Estimates for ideal, clean interfaces

According to ML-r2SCAN+rVV10, GaS(0001) (P6_3/mmc)/Cs2GeF6(111) (Fm-3m) has a W_sep of 0.17 J/m^2.